Values estimated by a neural network for possibly hypothetical materials

When Zn and N on each other's sites in Sr3Zn2N2 in Immm (charge: 0) is calculated with ML-DFT (r2SCAN), the close anti-site pair energy is 2.19 eV.
We ran ML-r2SCAN+D3 on amorphous Si0.09As0.28Te0.22Se0.41 (remark: a learned potential made the glass) and found that its form. energy is -0.06 eV/atom.